Estimated by a model fitted to DFT

## wurtzite GaN, Fe_i defect paired with substitutional F on the N site at nearest-neighbour distance
surrogate HSE06 results
remark: shallow levels aren't counted
ε(+4/+3) referenced to the valence band edge: 0.05 eV

## c-Si, sodium interstitial beside selenium on the silicon site
estimated HSE06 results
remark: shallow levels aren't counted
ε(+2/+1) above the valence band maximum: 0.21 eV

## InGaZnO4 (P2/m), Ga vacancy beside Si replacing an In atom, an ordered alloy
estimated HSE06 results
binding energy evaluated at the valence band's top: 0.75 eV

## TiO2 (P42/mnm), Mn interstitial [+2], rutile
ML-estimated r2SCAN results
rate-limiting migration barrier: 0.67 eV

## monoclinic ZrO2, substitutional tungsten on the zirconium sublattice paired with interstitial nickel
ML-predicted HSE06 results
energy gain upon W_Zr(+1) + Ni_i(+1) → W_Zr–Ni_i(+2): 0.26 eV

## cubic InP (F-43m), Zr_In substitutional defect immediately neighbouring the As_In substitutional defect
ML-predicted HSE06 results
remark: shallow levels aren't counted
transition level below conduction band (+2/+1): 0.86 eV

## alpha-Al2O3 (R-3c), Nb substituting for Al paired with C on the O sublattice at nearest-neighbour distance
estimated HSE06 results
fixed-charge binding energy (q = -1): 1.91 eV

## zircon, ZrSiO4, Fe at a site normally held by Zr in the first coordination shell of one La atom in place of a host Si atom
ML-estimated HSE06 results
neutral complex dissociation energy: 1.2 eV

## GeO2 (P42/mnm), diffusing Cr interstitials in the +2 charge state, rutile
surrogate r2SCAN results
migration barrier: 1.14 eV

## ZnSe, Sn_Zn bound to a nearest-neighbour Zn vacancy [-2], zinc-blende
ML-HSE06 results
migration barrier: 1.65 eV

## polar orthorhombic HfO2 (Pca21), nearest-neighbour configuration of one Sc atom in place of a host Hf atom and Mn substituting for Hf
ML-estimated HSE06 results
Fermi-level-dependent binding energy at the host's own trapped hole's level: -0.05 eV

## hexagonal La2O3 (P-3m1), Cl_i-Fe_i complex
ML-estimated HSE06 results
remark: shallow levels aren't counted
+1/0 charge-state transition energy above the VBM: 2.76 eV

## MgO (Fm-3m), V_O vacancy paired with a Cl interstitial
ML-estimated HSE06 results
charge-conserving binding energy for v_O(0) + Cl_i(0) → v_O–Cl_i(0): 1.91 eV

## In2O3, W on the In site paired with a In vacancy carrying total charge 0, bixbyite
estimated r2SCAN results
rate-limiting migration barrier: 3.47 eV

## ceria (CeO2) (Fm-3m), nearest-neighbor pair of antimony at a cerium site and a beryllium atom occupying a cerium site
estimated HSE06 results
pair binding energy (Be_Ce(-2) + Sb_Ce(+1) → Be_Ce–Sb_Ce(-1)): 0.64 eV

## antiferrodistortive SrTiO3, Fe on Ti's site next to interstitial Cl
ML-HSE06 results
binding energy for E_F pinned at the host's own trapped hole's level: 0.26 eV